Predictions of a model fitted to DFT for real and hypothetical materials (not simulated directly):

ML-HSE06 run on KCO2N5 in P21/c finished: predicted band-gap energy = 4.19 eV
ML-HSE06 + spin-orbit coupling run on AlₓGa₁₋ₓAs (x = 0.25)/InₓAl₁₋ₓP (x = 0.75) heterostructure grown on GaAs(110) (remark: this method failed a lab check) finished: valence band offset (Al₀.₂₅Ga₀.₇₅As relative to In₀.₇₅Al₀.₂₅P) = 0.33 eV
ML-r2SCAN with HSE06 band edges run on Sc₂Pt contact to ZnO(0001̄) (remark: this method failed a lab check) finished: Ec − EF at the interface = -0.08 eV
ML-r2SCAN run on Zr₂TiMgN₄ in P2/m finished: rigidity modulus = 174 GPa
ML-r2SCAN with HSE06 band edges run on Pt₃In contact to CdSe(101̄0) (remark: this method failed a lab check) finished: Ec − EF at the interface = 0.08 eV
ML-DD-RSH-CAM run on SrTe2F10 in C2/c, interstitial F (remark: further charges may be stable) finished: (+/0) donor level above the valence band = 3.52 eV
ML-r2SCAN run on Ac₄O₄S₃ in Amm2 finished: static εr = 15.7
ML-r2SCAN on a learned potential's paths run on Ga₂Sn₇Te₂ in Imm2, Ga vacancy (Va_{Ga}) diffusion, path: the easiest finished: migration energy = 1.05 eV